Estimates for ideal, clean interfaces

orthorhombic Ni3B(010) covered by cubic Ag(100)
functional: ML-r2SCAN+rVV10
work of separation: 3 J/m²

hexagonal Ta3AlC2(0001) covered by cubic Ag(111)
functional: ML-r2SCAN+rVV10
work of separation: 3.19 J/m²